# Output of a DFT surrogate

We ran ML-r2SCAN on Sc2BeMgSi2N6 (P2_1) and found that its crystal binding energy relative to isolated atoms is 5.83 eV/atom.

When CuNiBa2 (R3m) is calculated with ML-r2SCAN+rVV10, the crystal binding energy relative to isolated atoms is 3.37 eV/atom.

When RuTa2Zr2 (I4/mmm) is calculated with ML-r2SCAN, the crystal binding energy relative to isolated atoms is 7.00 eV/atom.

When CoMoFe6 (I4/mmm) is calculated with ML-r2SCAN, the crystal binding energy relative to isolated atoms is 4.74 eV/atom.

When CaSi2TeO8 (Cc) is calculated with ML-r2SCAN, the crystal binding energy relative to isolated atoms is 5.46 eV/atom.

When Mg23Y6P (Fm-3m) is calculated with ML-r2SCAN, the crystal binding energy relative to isolated atoms is 2.46 eV/atom.

When AgLi3O2F2 (Cmmm) is calculated with ML-r2SCAN, the crystal binding energy relative to isolated atoms is 3.83 eV/atom.

When Fe2AlTaO6 (P-4) is calculated with ML-r2SCAN, the crystal binding energy relative to isolated atoms is 6.22 eV/atom.

We ran ML-r2SCAN on OMg2P2 (P-3m1) and found that its crystal binding energy relative to isolated atoms is 3.83 eV/atom.

We ran ML-r2SCAN on Sn3In3Hg2O12 (I2_13) and found that its crystal binding energy relative to isolated atoms is 4.09 eV/atom.

When RbGe2S3 (Immm) is calculated with ML-r2SCAN+rVV10, the crystal binding energy relative to isolated atoms is 3.69 eV/atom.

We ran ML-r2SCAN on Sr2Ca3CuSb2Ir2 (P3m1) and found that its crystal binding energy relative to isolated atoms is 3.95 eV/atom.

We ran ML-r2SCAN on Au3Cu6Zn10Ca11 (P4/mmm) and found that its crystal binding energy relative to isolated atoms is 2.67 eV/atom.

When Au2Ni6Sb (P-1) is calculated with ML-r2SCAN, the crystal binding energy relative to isolated atoms is 4.12 eV/atom.

We ran ML-r2SCAN+rVV10 on In6RbTe2 (I4/mmm) and found that its crystal binding energy relative to isolated atoms is 2.71 eV/atom.

When Ti2ScNa3S6 (P-1) is calculated with ML-r2SCAN, the crystal binding energy relative to isolated atoms is 4.58 eV/atom.